Estimated by a model fitted to DFT

* 4H-SiC (P63mc), vacancy of Si next to interstitial Cr: surrogate HSE06 hybrid DFT pairing energy (positive if bound) for Va_Si′′ + Cr_i^× → (Va_Si-Cr_i)′′ 4.86 eV